Sn2SSe (R3m) was studied in ML-r2SCAN+rVV10, where its elastic modulus c44 equals 13.8 GPa. Within ML-r²SCAN, the silver gadolinium chloride AgGdCl4 (P63/mmc) is found to have an elastic modulus c44 of 5.8 GPa.